Estimates for ideal, clean interfaces

formula  functional  remark  interfacial work of separation [J/m2]
ScSi(111) on a Tc(10-11) substrate  surrogate r2SCAN+rVV10  -  4.57
Ti2O(10-10) on a Ta2Si(112) substrate  surrogate r2SCAN+rVV10  -  5.28
Be2C(111) on a ScCl3(0001) substrate  surrogate r2SCAN+rVV10  -  0.27
PrPt2(111) on a Nb(110) substrate  surrogate r2SCAN+rVV10  -  3.48
YAlO3(001)–Ce(111) interface  surrogate r2SCAN+rVV10  this method failed a lab check: a work of adhesion's change between two substrates  1.88
Pm-3m LuMg(100) on Pnma CaZrO3(100)  surrogate r2SCAN+rVV10  this method failed a lab check: work of separation  2.03
P-421c Pd4S(001) on R-3m Bi2Te2S(0001)  surrogate r2SCAN+rVV10  this method failed a lab check: work of separation  1.45
CuAu3(111) on an YSi(010) substrate  surrogate r2SCAN+rVV10  -  2.48
SrH2(001) on a Sb2Te3(0001) substrate  surrogate r2SCAN+rVV10  -  0.36
Ibam SiSe2(110) on P4mm BaTiO3(100)  surrogate r2SCAN+rVV10  -  0.34
YSb(100) on a LaPb3(100) substrate  surrogate r2SCAN+rVV10  -  0.97
I4/mmm Ba2ZrO4(001) on C2/m AlNbO4(001)  surrogate r2SCAN+rVV10  -  0.73
Co2MnAl(100) on a LaSb(100) substrate  surrogate r2SCAN+rVV10  -  2.15
NbN(001)–Zn(0001) interface  surrogate r2SCAN+rVV10  this method has passed no lab check, and failed one on pairs that react  1.28
Co2B(101) on a Cu2HgSiS4(010) substrate  surrogate r2SCAN+rVV10  this method failed a lab check: work of separation  1.58
ZrRh3(110) on a LiZnP(110) substrate  surrogate r2SCAN+rVV10  this method failed a lab check: work of separation  3.09
TaNi3(001) on a TeO2(101) substrate  surrogate r2SCAN+rVV10  this method failed a lab check: work of separation  1.75
FeRh(100) on a ZrTe2(0001) substrate  surrogate r2SCAN+rVV10  -  1.59
TaP(101) on an Au(111) substrate  surrogate r2SCAN+rVV10  -  2.56
cubic TaN(100) on a LaSb(100) substrate  surrogate r2SCAN+rVV10  -  1.31
ZrTe2(0001) on a TiIr3(111) substrate  surrogate r2SCAN+rVV10  -  1.44
Fd-3m TiW(111) [bcc (111)] on P63/mmc Mo2GaC(0001)  surrogate r2SCAN+rVV10  -  5.1
TlF(100) on a BiAlO3(11-20) substrate  surrogate r2SCAN+rVV10  -  0.4
CaAg(111) on a CoGe(100) substrate  surrogate r2SCAN+rVV10  -  2.43